LiCrF6 [R-3, No. 148] was studied in ML-r2SCAN and HSE06, where its ionic dielectric constant ε_ion equals 4.43.
Within ML-r2SCAN+U shifted to the HSE06 gap, AlCrUO6 [P-31c] is found to have a theoretical maximum power conversion efficiency of a 0.5 μm thick solar cell from direct absorption of 4.0 %.
Within ML-r2SCAN+rVV10, Sr5In4Te7Se7O [P-1] is found to have a ratio of bulk to shear moduli (K/G) of 2.04.
Within ML-r2SCAN+U shifted to the HSE06 gap, Sr2CeReO6 [C2/m] is found to have a refractive index at 589 nm of 2.53.
K2Ta3Cl9 [C2/m, No. 12] was studied in ML-r2SCAN+rVV10, where its electron density-of-states effective mass equals 10.4 m₀.
Within ML-r²SCAN, Ba2AlIr2 [C2/c, No. 15] is found to have a transport spin polarization of 4 %.
Within ML-r2SCAN+rVV10, GeB2As3 [C2/m, No. 12] is found to have a second-order elastic constant C33 of 101 GPa.
Within ML-r²SCAN, Sr3Al4O9 [R-3c, No. 167] is found to have an estimated smallest valence-to-conduction band separation at the same k-point of 4.36 eV.